ML estimates for materials that may not exist.

Q: What does ML-r2SCAN give for tetragonal AlCu2BO4 (I-4m2)?
A: The formation energy per atom is -1.86 eV per atom.

Q: What does ML-r2SCAN+U give for Rb2Cu2PoO6 (C2/m)?
A: The formation energy per atom is -1.09 eV per atom.

Q: What does ML-HSE06 give for monoclinic InZnSbTe (P2/c)?
A: The formation energy per atom is -0.34 eV per atom.

Task: estimate the ML-r2SCAN result for tetragonal SnPt6Te2 (I4mm).
Answer: formation energy per atom -0.29 eV per atom